Estimated by a model fitted to DFT

{"formula": "4H-SiC", "sg": "P63mc", "case": "interstitial F atom with one N atom in place of a host Si atom as its nearest neighbour", "xc": "surrogate HSE06", "binding energy (positive if they attract) (N_Si(0) + F_i(-1) → N_Si–F_i(-1)) [eV]": 0.84}
{"formula": "hexagonal GaN", "case": "Sc_Ga-Sr_Ga complex", "xc": "ML-predicted HSE06", "binding energy of the pair in charge state 0 [eV]": 0.06}